ML estimates for materials that may not exist (not first-principles results).

Task: estimate the ML-r2SCAN result for KReF6 [R-3m].
Answer: hole mass 16.7 m_e

Task: estimate the ML-r2SCAN+U result for monoclinic K7Ce2U3I18Cl6 [C2, monoclinic].
Answer: hole mass 36 m_e

Task: estimate the ML-r2SCAN result for orthorhombic BaY3F11 [Pmma, orthorhombic].
Answer: hole mass 7.3 m_e

Q: What does ML-r2SCAN give for triclinic Sm12Ge5S28 [P1, triclinic]?
A: The hole mass is 3.8 m_e.

Task: estimate the ML-r2SCAN+rVV10 result for C3H9NOSi [P21/c].
Answer: hole mass 8.1 m_e

Task: estimate the ML-r2SCAN+rVV10 result for KYSnBr6 [P312].
Answer: hole mass 4.9 m_e

Task: estimate the ML-r2SCAN+U result for tetragonal LiCuCoF6 [P4_2nm, tetragonal].
Answer: hole mass 10.9 m_e

Task: estimate the ML-r2SCAN+rVV10 result for cubic Cs3Re3S4I4 [Fm-3m, cubic].
Answer: hole mass 9.8 m_e

Q: What does ML-r2SCAN+U give for orthorhombic RbZnCF6 [Imma, orthorhombic]?
A: The hole mass is 4.7 m_e.

Q: What does ML-HSE06 with spin-orbit coupling where it matters, averaged at 300 K, over all directions give for monoclinic Ca3Y2Sb2TeO14 [C2/m, monoclinic]?
A: The mean hole mass in HSE06 is 3.14 mₑ.

Task: estimate the ML-r2SCAN result for Ba5H8ICl [Pm].
Answer: hole mass 1.71 m_e

Task: estimate the ML-r2SCAN result for orthorhombic Mg5CaAl2O8F2 [Fmm2, orthorhombic].
Answer: hole mass 2.12 m_e

Task: estimate the ML-r2SCAN+U result for Mn5CrO12 [C2/m].
Answer: hole mass 4.8 m_e

Task: estimate the ML-r2SCAN+rVV10 result for monoclinic P8H20N2O9 [C2/c, monoclinic].
Answer: hole mass 8.8 m_e

Q: What does ML-r2SCAN give for Cu4NiSi2Se7 [P1]?
A: The hole mass is 0.91 m_e.

Task: estimate the ML-r2SCAN+rVV10 result for orthorhombic Bi2GeS5 [Cmc2_1, orthorhombic].
Answer: hole mass 1.06 m_e